Surrogate-model predictions

When a nearest-neighbor pair of rhenium substituting for hafnium and nitrogen replacing an oxygen atom in Hf0.5Zr0.5O2 in hafnia's polar orthorhombic form, with Hf and Zr in alternate (001) planes is calculated with ML-HSE06 (remark: shallow levels aren't counted), the thermodynamic +6/+2 level above the valence band is 1.17 eV.
When the interstitial N atom, q = -2 in zinc-blende CdTe is calculated with ML-predicted r2SCAN, the long-range migration barrier is 1.08 eV.
When interstitial carbon beside a beryllium atom occupying a zinc site in wurtzite ZnO (P63mc) is calculated with surrogate HSE06, the binding energy with the Fermi level at the valence band's top is 1.16 eV.
When substitutional Mo on the Al site and one Li atom in an interstitial position side by side in theta-Al2O3 is calculated with surrogate HSE06 (remark: shallow levels aren't counted), the +1/0 level below the conduction band minimum is 1.72 eV.
We ran ML-estimated r2SCAN on B substituting Co and migrating via a Co vacancy in CoSi2 (fluorite-type) and found that its migration barrier is 2.44 eV.
We ran ML-predicted HSE06 hybrid DFT on vanadium in an interstitial position neighboring an O vacancy in monoclinic hafnium oxide (P21/c) and found that its pairing energy (isolated defects minus complex) for n-type limit, E_F = E_c is 1.34 eV.
We ran surrogate r2SCAN on B on the Ta site paired with a Ta vacancy in WC-type TaN and found that its migration barrier is 3.35 eV.
When a nearest-neighbor pair of a Sc_In substitution and Mo on the In site in bixbyite In2O3 is calculated with ML-estimated HSE06, the complex binding energy with E_F at the host's own trapped hole's level is -0.07 eV.